Q: What does ML-r2SCAN meta-GGA give for monoclinic NdCuO2 (P2_1/c) (remark: 4f levels left out)?
A: The estimated band gap volume deformation potential is -2.4 eV.

Q: What does ML-r2SCAN meta-GGA give for Sn2Pt4IrP3 (P-4m2)?
A: The 550 nm reflectance is 51 %.

Task: estimate the ML-r2SCAN meta-GGA result for monoclinic La5Ga4 (C2/m).
Answer: lowest Drude plasma frequency 1.7 eV

Task: estimate the ML-r2SCAN meta-GGA result for tetragonal MgZn2At6 (P4_2/mnm) (300 K).
Answer: percent of lattice heat conduction due to interband phonon tunneling 17

Task: estimate the ML-r2SCAN meta-GGA result for hexagonal YAg6Al4 (P-6m2).
Answer: 633 nm reflectance 61 %

Task: estimate the ML-r2SCAN meta-GGA result for cubic Gd4IrPd (F-43m).
Answer: V/N 25 Å³ per atom

Task: estimate the ML-r2SCAN meta-GGA result for triclinic Ag5Ge (P1).
Answer: imaginary dielectric function ε2 (interband only) at 1 eV 51

Task: estimate the ML-r2SCAN meta-GGA result for NaRuO3 (R-3c).
Answer: phonon cut-off frequency ν_max 764 cm⁻¹

Q: What does ML-r²SCAN+rVV10 give for tetragonal BaIn4Te3 (I4/mcm)?
A: The largest frequency gap in the phonon band structure is 5 cm⁻¹.

Task: estimate the ML-r²SCAN shifted to the HSE06 gap result for tetragonal NaBa3SrSiS4 (I-4).
Answer: estimated absorption edge offset above Eg 0.14 eV

Task: estimate the ML-HSE06 hybrid DFT result for orthorhombic YMoBr3 (Pnma).
Answer: magnetic moment 0.00 μB per atom

Task: estimate the ML-r²SCAN shifted to the HSE06 gap result for tetragonal Ca2TiSnO6 (I4/m).
Answer: direct absorption onset at α = 10 μm⁻¹ 5.2 eV